Surrogate-model predictions for real and hypothetical materials:

| Compound | Space group | Theory | Phonon band centre [cm⁻¹] |
|---|---|---|---|
| Ga2Y6S3 | C2/m, #12 | ML-r2SCAN+rVV10 | 166 |